Surrogate-model predictions

When an Im-3m niobium(111)/Pm-3m AuZn(100) junction is calculated with ML-estimated r²SCAN+rVV10, the work of separation is 3.87 J m⁻².
We ran ML-estimated r²SCAN+rVV10 on a Fd-3m LiZn(110)/P6<sub>3</sub>/mmc thulium(10-11) junction and found that its work of separation is 2.02 J m⁻².
When P42/mnm FeGa3(101) on C2/m BaBiO3(111) is calculated with ML-estimated r²SCAN+rVV10, the work of separation is 2.56 J m⁻².
When Pm-3m BaMoO3(100) on R-3m RbLuO2(0001) is calculated with ML-estimated r²SCAN+rVV10 (remark: this method failed a lab check: work of separation), the work of separation is 0.42 J m⁻².
When a Pm-3n trichromium silicide (110)/P2<sub>1</sub>/m PbTi<sub>3</sub>O<sub>7</sub>(101) junction is calculated with ML-estimated r²SCAN+rVV10 (remark: this method failed a lab check: work of separation), the work of separation is 1.95 J m⁻².
When Fm-3m Rh(100) on Pm-3n Mo3Ge(100) is calculated with ML-estimated r²SCAN+rVV10, the work of separation is 5.51 J m⁻².
We ran ML-estimated r²SCAN+rVV10 on a P6<sub>3</sub>/mmc magnesium(0001)/P2<sub>1</sub>2<sub>1</sub>2<sub>1</sub> ZnO<sub>2</sub>H<sub>2</sub>(010) junction (remark: this method failed a lab check: work of separation) and found that its work of separation is 1.33 J m⁻².
When P213 PdGa(100) on Pm-3m ScPt3(100) is calculated with ML-estimated r²SCAN+rVV10, the work of separation is 3.32 J m⁻².
We ran ML-estimated r²SCAN+rVV10 on Fm-3m CoSi2(110) on Pnnm Zr2Se(110) and found that its work of separation is 3.57 J m⁻².
We ran ML-estimated r²SCAN+rVV10 on a P4/nmm indium bismuthide (001)/Fd-3m carbon(110) junction (remark: this method failed a lab check: work of separation) and found that its work of separation is 1.52 J m⁻².
When Pt<sub>3</sub>Sn(111) bonded to strontium molybdate (112) (scheelite structure) is calculated with ML-estimated r²SCAN+rVV10 (remark: this method failed a lab check: a work of adhesion's change between two substrates), the work of separation is 0.67 J m⁻².
When a Pm-3n Mo<sub>3</sub>Ge(111)/Fm-3m silver bromide (111) junction is calculated with ML-estimated r²SCAN+rVV10 (remark: this method failed a lab check: work of separation), the work of separation is 2.31 J m⁻².
We ran ML-estimated r²SCAN+rVV10 on Pm-3m ZrRu(100) on P63/mmc Cr2AlC(0001) and found that its work of separation is 4.91 J m⁻².
We ran ML-estimated r²SCAN+rVV10 on R-3m Sb(0001) on P63/mmc LaSeF(0001) (remark: this method failed a lab check: work of separation) and found that its work of separation is 0.41 J m⁻².
When Cmce Ga(100) on Pm-3m FeNi3(110) is calculated with ML-estimated r²SCAN+rVV10, the work of separation is 3.62 J m⁻².
When a Pm-3m barium stannate (110)/P2<sub>1</sub>/c tricalcium tungstate (001) junction is calculated with ML-estimated r²SCAN+rVV10, the work of separation is 1.44 J m⁻².